Provenance: each value below was estimated by a machine-learned model emulating the named method, and none was calculated or measured. Some random noise has been added.

With exchange and correlation described by ML-estimated r2SCAN+rVV10, the relaxed work of separation (cost per unit area of detaching the film, with the impurity on the more favourable face) for Rh(001) on tetragonal zirconia-type HfO2(101) with Cl at 11.9 atoms per nm² trapped beneath the film (remark: this method failed a lab check: a work of adhesion's change between two substrates) is 0.41 J/m².
Result for an extra Ag atom between lattice sites bound to a complex of one vacancy and two N on adjoining lattice sites in Ge, ML-estimated HSE06 level, trapping energy (energy released when the neutral cluster binds one more neutral interstitial): 3.28 eV.
For the Mn-on-La substitution and one N atom in place of a host O atom side by side in hexagonal La2O3, we find the ML-estimated HSE06 pair binding energy (neutral charge states, negative if unbound) to be 1.6 eV.
With exchange and correlation described by ML-estimated HSE06, the neutral binding energy (referenced to the two isolated neutral defects, positive if pairing is favoured) for the nearest-neighbour pair of Pd at an interstitial site and the Al-on-In substitution in bixbyite In2O3 is about 0.9 eV.
For the Zr interstitial in the first coordination shell of Ag occupying one Si site in SiGe (F-43m), the association energy (energy released on pairing, with all species neutral) at the ML-estimated HSE06 level of theory is about 2.0 eV.
The short answer is that the ML-estimated r2SCAN minimum segregation energy (interface minus semiconductor interior, at the most favourable site) for the Cu interstitial at the plane of contact between amorphous SnO2 and Si(001) (remark: an idealized interface; a learned potential made the glass) is about -0.8 eV.
Evaluating the relaxed separation work for the Cu(111)/Ti-ended aluminium diboride-type TiB2(0001) interface after the addition of 0.38 ML of Cl (remark: not checked against measurements) with ML-estimated r2SCAN gives 0.3 J/m2.
In ML-estimated HSE06, the pair dissociation energy (energy needed to split the neutral pair into isolated neutral defects) associated with zinc-blende AlAs with substitutional Bi on the As site sitting right next to a single Ti interstitial is 0.2 eV.
The entry for a single H atom replacing F next to As at a site normally held by F in fluorite CaF2 records the ML-estimated HSE06 neutral complex binding energy as 1.5 eV.
For the dopant segregation energy (positive if the dopant prefers the semiconductor interior to every interface site) for substitutional P at the junction of IrSn2 and Si(110) (remark: an idealized interface), the ML-estimated r2SCAN value is -0.8 eV.
When As on the Si sublattice at the plane of contact between CoSi and SiGe(001) (remark: an idealized interface) is treated with ML-estimated r2SCAN, the interface segregation energy (lowest-energy interface site minus semiconductor bulk site) is about -0.7 eV.
For the defect-defect binding energy for the nearest-neighbour pair of Pt substituting for Ge and the Zr_i defect in quartz-type GeO2 (remark: all defects neutral), the ML-estimated HSE06 value is 6.6 eV.
Here the binding energy (energy released when two neutral defects form a neutral pair) for substitutional Y on the Zn site and the Ni_Zn substitutional defect in adjacent positions in the zinc-blende ZnTe lattice is given by ML-estimated HSE06 as 0.7 eV.
